Values estimated by a neural network for materials that may not exist (not calculations):

When C_Ta in Ta2O7C [P-1] (growth conditions most conducive to defect formation) is calculated with ML-r2SCAN with HSE06 band edges (remark: further charges may be stable), the formation energy ΔEf with the Fermi level at the center of the bandgap is 3.00 eV.

We ran an ML model of the study of a defect (r2SCAN+rVV10, against HSE06's band edges) on Au_i in SnCdAg2Te3S [Cm] (remark: further charges may be stable) and found that its energy of formation of the defect with the Fermi energy at the gap centre, in the growth limit that favours it is 0.99 eV.

When Mg_i in ordered Hg0.25Cd0.75S [P-43m] is calculated with an ML model of the study of a defect (r2SCAN+rVV10, against HSE06's band edges) (remark: further charges may be stable), the energy of formation of the defect with the Fermi energy at the gap centre, in the growth limit that favours it is 1.04 eV.

When C_P in wurtzite-derived Mg2PN3 is calculated with an ML model of the study of a defect (r2SCAN, against HSE06's band edges) (remark: further charges may be stable), the energy of formation of the defect with the Fermi energy at the gap centre, in the growth limit that favours it is 2.49 eV.

We ran an ML model of the study of a defect (r2SCAN+rVV10, against HSE06's band edges) on Cl_i in AlSbSi2As8Se6 [R3] (remark: further charges may be stable) and found that its energy of formation of the defect with the Fermi energy at the gap centre, in the growth limit that favours it is 1.60 eV.

We ran ML-r2SCAN with HSE06 band edges on Cr_Ga in Ga5P3Se3 [Pmm2] (growth conditions most conducive to defect formation) (remark: further charges may be stable) and found that its formation energy ΔEf with the Fermi level at the center of the bandgap is 1.39 eV.

We ran ML-r2SCAN with HSE06 band edges on H_i in copper indium oxide (CuInO2) [R-3m] (growth conditions most conducive to defect formation) (remark: further charges may be stable) and found that its formation energy ΔEf with the Fermi level at the center of the bandgap is 1.46 eV.

When Vac_V in VGaCa2O6 [P21/c] (growth conditions most conducive to defect formation) is calculated with ML-r2SCAN with HSE06 band edges (remark: further charges may be stable), the formation energy ΔEf with the Fermi level at the center of the bandgap is 6.32 eV.

When S_F in potassium magnesium fluoride (KMgF3) [Pm-3m] (growth conditions most conducive to defect formation) is calculated with ML-r2SCAN with HSE06 band edges (remark: further charges may be stable), the formation energy ΔEf with the Fermi level at the center of the bandgap is 3.50 eV.

When Si_i in Si4GeO8 [C2/m] is calculated with an ML model of the study of a defect (r2SCAN, against HSE06's band edges) (remark: further charges may be stable), the energy of formation of the defect with the Fermi energy at the gap centre, in the growth limit that favours it is 5.72 eV.

When O_N in Ga2MgSiN4 [I-42m] (growth conditions most conducive to defect formation) is calculated with ML-r2SCAN with HSE06 band edges (remark: further charges may be stable), the formation energy ΔEf with the Fermi level at the center of the bandgap is 0.65 eV.

When Al_Sn in SnZrS3 [Pnma] (growth conditions most conducive to defect formation) is calculated with ML-r2SCAN+rVV10 with HSE06 band edges (remark: further charges may be stable), the formation energy ΔEf with the Fermi level at the center of the bandgap is 1.10 eV.

We ran ML-r2SCAN with HSE06 band edges on V_Ca in CaSbO2Br [Cmcm] (growth conditions most conducive to defect formation) (remark: further charges may be stable) and found that its formation energy ΔEf with the Fermi level at the center of the bandgap is 0.57 eV.

When H_S in ordered CuGaTe1.5S0.5 [C2] (growth conditions most conducive to defect formation) is calculated with ML-r2SCAN+rVV10 with HSE06 band edges (remark: further charges may be stable), the formation energy ΔEf with the Fermi level at the center of the bandgap is 1.71 eV.

When Te on I's site in Li2CuI3 [Cmc21] is calculated with an ML model of the study of a defect (r2SCAN+rVV10, against HSE06's band edges) (remark: further charges may be stable), the energy of formation of the defect with the Fermi energy at the gap centre, in the growth limit that favours it is 0.63 eV.

We ran ML-r2SCAN+rVV10 with HSE06 band edges on Sb_Te in InSiTe3 [C2/m] (growth conditions most conducive to defect formation) (remark: further charges may be stable) and found that its formation energy ΔEf with the Fermi level at the center of the bandgap is 0.95 eV.

We ran ML-r2SCAN with HSE06 band edges on F_O in VTa9O25 [I-4] (growth conditions most conducive to defect formation) (remark: further charges may be stable) and found that its formation energy ΔEf with the Fermi level at the center of the bandgap is -0.87 eV.

When F on Se's site in AgMg2InSe4 [Cm] is calculated with an ML model of the study of a defect (r2SCAN+rVV10, against HSE06's band edges) (remark: further charges may be stable), the energy of formation of the defect with the Fermi energy at the gap centre, in the growth limit that favours it is 1.38 eV.

When Dy replacing Cu in BaCuScTe2Se [#63] (in the growth environment that most promotes this defect) is calculated with ML-r2SCAN+rVV10 with HSE06 band edges (remark: further charges may be stable), the formation energy ΔEf with the Fermi level at the center of the bandgap is 2.49 eV.

We ran ML-r2SCAN with HSE06 band edges on P_S in α-terbium(III) sulfide (growth conditions most conducive to defect formation) (remark: further charges may be stable) and found that its formation energy ΔEf with the Fermi level at the center of the bandgap is 0.86 eV.

We ran ML-r2SCAN+rVV10 with HSE06 band edges on Sn_Te in AgLaCaTe3 [P21/m] (growth conditions most conducive to defect formation) (remark: further charges may be stable) and found that its formation energy ΔEf with the Fermi level at the center of the bandgap is 2.46 eV.

When K_Ba in TaBaF7 [Pa-3] (growth conditions most conducive to defect formation) is calculated with ML-r2SCAN with HSE06 band edges (remark: further charges may be stable), the formation energy ΔEf with the Fermi level at the center of the bandgap is -0.60 eV.

When H_i in Zn2CuCa2P3 [P63/mmc] (growth conditions most conducive to defect formation) is calculated with ML-r2SCAN with HSE06 band edges (remark: further charges may be stable), the formation energy ΔEf with the Fermi level at the center of the bandgap is 0.96 eV.

When Sr_i in Ga6Sr6AsP8 [P-1] (growth conditions most conducive to defect formation) is calculated with ML-r2SCAN with HSE06 band edges (remark: further charges may be stable), the formation energy ΔEf with the Fermi level at the center of the bandgap is 3.35 eV.

When H_i in ordered Ga0.25Al1.75O3 [R-3] (growth conditions most conducive to defect formation) is calculated with ML-r2SCAN with HSE06 band edges (remark: further charges may be stable), the formation energy ΔEf with the Fermi level at the center of the bandgap is 2.01 eV.

When F_S in RbDyS2 [R-3m] is calculated with an ML model of the study of a defect (r2SCAN, against HSE06's band edges, with one trapped carrier's self-interaction removed) (remark: further charges may be stable), the energy of formation of the defect with the Fermi energy at the gap centre, in the growth limit that favours it is -0.28 eV.

When H_i in beryllium telluride (BeTe) [P42/mnm] is calculated with an ML model of the study of a defect (r2SCAN, against HSE06's band edges) (remark: further charges may be stable), the energy of formation of the defect with the Fermi energy at the gap centre, in the growth limit that favours it is 1.51 eV.

We ran ML-r2SCAN with HSE06 band edges on Sr_Ba in Sn3Ba2O8 [C2/m] (growth conditions most conducive to defect formation) (remark: further charges may be stable) and found that its formation energy ΔEf with the Fermi level at the center of the bandgap is 0.01 eV.

When S vacancy in YAlZn10In4S17 [C2] (in the growth that favours it most) is calculated with ML-r2SCAN with HSE06 band edges (remark: further charges may be stable), the formation energy ΔEf with the Fermi level at the center of the bandgap is 1.62 eV.

We ran ML-r2SCAN with HSE06 band edges on N_Si in Ta2Mg3Si2N8 [Pna21] (growth conditions most conducive to defect formation) (remark: further charges may be stable) and found that its formation energy ΔEf with the Fermi level at the center of the bandgap is 7.47 eV.

When F_S in InCuSiS4 [I-4] (growth conditions most conducive to defect formation) is calculated with ML-r2SCAN with HSE06 band edges (remark: further charges may be stable), the formation energy ΔEf with the Fermi level at the center of the bandgap is 1.21 eV.

We ran ML-r2SCAN with HSE06 band edges on Mg_Zr in ordered ZrSn0.5Si0.5S2 [I-4] (growth conditions most conducive to defect formation) (remark: further charges may be stable) and found that its formation energy ΔEf with the Fermi level at the center of the bandgap is 1.49 eV.